Estimated by a model fitted to DFT

With ML-estimated r2SCAN+rVV10, we obtain for P-3m1 NiTe2(0001) on R-3m TlBiTe2(10-14) (remark: this method failed a lab check: work of separation) a work per unit area to separate the interface into two free surfaces of 0.4 J m⁻².